{"formula": "amorphous Sn76In14Al10 oxide", "xc": "ML-r2SCAN meta-GGA", "remark": "a learned potential made the glass", "ε(0)": 14}
{"formula": "amorphous Ge24As30Sn6Te40", "xc": "ML-r2SCAN meta-GGA", "remark": "a learned potential made the glass", "ε(0)": 26}
{"formula": "a-Al27.3Nb9.1O63.6", "xc": "ML-r2SCAN meta-GGA", "remark": "a learned potential made the glass", "ε(0)": 12}
{"formula": "a-Y14.2Si13.4La9.7O62.7", "xc": "ML-r2SCAN meta-GGA", "remark": "a learned potential made the glass", "ε(0)": 15}
{"formula": "amorphous niobium-nitrogen-hydrogen (42 at.% Nb, 16 at.% N and 42 at.% H, 2.417 g/cc)", "xc": "ML-r2SCAN meta-GGA", "remark": "a learned potential made the glass", "ε(0)": 16}
{"formula": "amorphous Mg38Al23Zn21Ba18 oxide", "xc": "ML-r2SCAN meta-GGA", "remark": "a learned potential made the glass", "ε(0)": 11}
{"formula": "a-In15.3Zn9.8Sn9Zr5.1O60.9", "xc": "ML-r2SCAN meta-GGA", "remark": "a learned potential made the glass", "ε(0)": 16}
{"formula": "a-Ti22.4Bi13.1O64.5", "xc": "ML-r2SCAN meta-GGA", "remark": "a learned potential made the glass", "ε(0)": 32}
{"formula": "a-Mg15.3Zn11.8Sn9.2In7.4O56.4", "xc": "ML-r2SCAN meta-GGA", "remark": "a learned potential made the glass", "ε(0)": 13}
{"formula": "a-In12.1Si11Al8.1Sn5.5O63.3", "xc": "ML-r2SCAN meta-GGA", "remark": "a learned potential made the glass", "ε(0)": 10}
{"formula": "a-Al18.2Si12.4Hf5.8O63.6", "xc": "ML-r2SCAN meta-GGA", "remark": "a learned potential made the glass", "ε(0)": 8}
{"formula": "a-P21.4Y10.1O68.6", "xc": "ML-r2SCAN meta-GGA", "remark": "a learned potential made the glass", "ε(0)": 7.3}
{"formula": "a-Al23.9Hf8.6Si4.9O62.7", "xc": "ML-r2SCAN meta-GGA", "remark": "a learned potential made the glass", "ε(0)": 10}
{"formula": "a-Nb19.5Ti5.4Hf5.1O69.9", "xc": "ML-r2SCAN meta-GGA", "remark": "a learned potential made the glass", "ε(0)": 23}
{"formula": "a-Ti25.6Hf6.6Li2.4O65.5", "xc": "ML-r2SCAN meta-GGA", "remark": "a learned potential made the glass", "ε(0)": 27}
{"formula": "a-Al17.6Si14.9K4.3Sr2.4O60.8", "xc": "ML-r2SCAN meta-GGA", "remark": "a learned potential made the glass", "ε(0)": 6.3}